Predictions of a model fitted to DFT for known or invented materials:

Calculations on the (0 2 1) face of magnesium metastannate (MgSnO₃) (Pnma) with ML-r2SCAN+U yield a surface energy of 1.62 J/m².